# Neural-network predictions for possibly hypothetical materials (not simulated directly)

Formula, Symmetry, System, Theory, Migration barrier [eV]
Cu3 O4 V1, #164, "vacancy-mediated copper self-diffusion, ion charge: 1, path: the easiest", ML-r2SCAN on a learned potential's paths, 0.26